Neural-network predictions for possibly hypothetical materials (not first-principles results)

Calculations on AgCd2O2S2Sb (space group P1, No. 1) with ML-DFT (r2SCAN) yield a vibrational Helmholtz energy A_vib at 50 K of 36 meV per atom. With ML-r²SCAN+rVV10, we obtain for cesium tetrachloropalladate(II) (space group P4/mmm, No. 123) a vibrational Helmholtz energy A_vib at 50 K of 23 meV per atom. With ML-DFT (r2SCAN), we obtain for Ce2Pr2O7 (space group Fd-3m) a vibrational Helmholtz energy A_vib at 50 K of 52 meV per atom. Calculations on GeO6Se2Sr (space group C2/m, No. 12) with ML-DFT (r2SCAN) yield a vibrational Helmholtz energy A_vib at 50 K of 65 meV per atom. With ML-DFT (r2SCAN), we obtain for BaS2SeSi (space group Pnma, No. 62) a vibrational Helmholtz energy A_vib at 50 K of 38 meV per atom. With ML-DFT (r2SCAN), we obtain for C2Cs2CuInO3S (space group Pmn21, No. 31) a vibrational Helmholtz energy A_vib at 50 K of 64 meV per atom. With ML-DFT (r2SCAN), we obtain for BiAlS2 (space group R-3m) a vibrational Helmholtz energy A_vib at 50 K of 39 meV per atom. Calculations on Sc5Nb2C5 (space group C2/m) with ML-DFT (r2SCAN) yield a vibrational Helmholtz energy A_vib at 50 K of 65 meV per atom. Calculations on SnGeS2 (space group Pmc21) with ML-r²SCAN+rVV10 yield a vibrational Helmholtz energy A_vib at 50 K of 29 meV per atom. With ML-DFT (r2SCAN), we obtain for GeN4PtW2 (space group P63/mmc, No. 194) a vibrational Helmholtz energy A_vib at 50 K of 70 meV per atom. With ML-DFT (r2SCAN), we obtain for AsCsO3Sr (space group P213, No. 198) a vibrational Helmholtz energy A_vib at 50 K of 47 meV per atom. Calculations on silver zirconium sulfide (Ag2ZrS3) (space group C2/m, No. 12) with ML-r²SCAN+rVV10 yield a vibrational Helmholtz energy A_vib at 50 K of 30 meV per atom.